Within ML-DFT-r2SCAN, monoclinic CuCrO<sub>5</sub>As (space group C2/c) is found to have an electronic permittivity of 6.74.
monoclinic Pd<sub>6</sub>P (space group P2<sub>1</sub>/c) was studied in ML-DFT-r2SCAN, where its plasma frequency equals 3.60 eV.
I4<sub>1</sub>/amd scandium vanadate (101) grown on Pnma lanthanum yttrium oxide (110) was studied in ML-r2SCAN+rVV10 (remark: this method failed a lab check), where its work of separation equals 1.71 J/m².
hexagonal AlBiSe<sub>3</sub> (space group P6<sub>3</sub>/mmc) was studied in ML-DFT-r2SCAN, where its static dielectric constant equals 31.8.
triclinic C<sub>19</sub>H<sub>12</sub>N<sub>2</sub>O<sub>2</sub>S (space group P-1) was studied in ML-r2SCAN+rVV10, where its formation energy equals -0.02 eV per atom.
Within ML-r2SCAN+rVV10, the orthorhombic Ac<sub>2</sub>SiO<sub>4</sub>Te(010) surface (space group Pbcm) is found to have an ionization energy of 4.99 eV.
crystalline Hf3WN4 on amorphous Al2O3 was studied in ML-DFT-r2SCAN (remark: a learned potential made the glass; this method failed a lab check), where its effective work function equals 4.87 eV.
Within ML-DFT-HSE06, YLuZr4Fe3Pb2 (space group P21) is found to have an estimated band gap of 0.00 eV.